Machine-learning estimates, not calculations

estimated r2SCAN+rVV10 gives Fm-3m Ni(100) on I-43d Bi4Si3O12(100) (remark: this method failed a lab check: work of separation) a work of separation (WoS) of 1.54 J/m2.
estimated r2SCAN+rVV10 gives Im-3m Nb(110) on a R-3m RbTbSe2(10-14) substrate (remark: this method failed a lab check: work of separation) a work of separation (WoS) of 1.28 J/m2.
estimated r2SCAN+rVV10 predicts that Fm-3m La(100) on a P6_3/mcm Ti5Si3(0001) substrate has a work of separation (WoS) of 2.66 J/m2.
estimated r2SCAN+rVV10 predicts that Im-3m Ta(110) on a Fm-3m HfO2(111) substrate (remark: this method failed a lab check: work of separation) has a work of separation (WoS) of 1.91 J/m2.
estimated r2SCAN+rVV10 predicts that Pnma Co2Si(100) on a Cmcm HfSi2(010) substrate has a work of separation (WoS) of 5.53 J/m2.
estimated r2SCAN+rVV10 predicts that I4/mmm In(101) on Pmmn Ag3Sn(100) has a work of separation (WoS) of 1.28 J/m2.
estimated r2SCAN+rVV10 gives Pm-3m ZrIr3(111) on a Pm-3m YB6(111) substrate a work of separation (WoS) of 5.12 J/m2.
estimated r2SCAN+rVV10 predicts that I-42d AgAlS2(101) on I-42m Cu2CdGeSe4(001) has a work of separation (WoS) of 0.51 J/m2.
estimated r2SCAN+rVV10 predicts that Pnma MoO3(100) on a Fm-3m SnTe(110) substrate has a work of separation (WoS) of 0.34 J/m2.
estimated r2SCAN+rVV10 gives Cmcm YGe(001) on a P-3m1 CaMg2Sb2(0001) substrate (remark: this method failed a lab check: work of separation) a work of separation (WoS) of 1.15 J/m2.
estimated r2SCAN+rVV10 predicts that Cu(111) on Ti-ended Ti2SnC(0001) (211 MAX structure) (remark: this method has passed no lab check, and failed one on pairs that react) has an interfacial cleavage energy of 4.16 J/m2.
estimated r2SCAN+rVV10 predicts that Fd-3m Si(110) on a Fm-3m BaO(100) substrate has a work of separation (WoS) of 1.1 J/m2.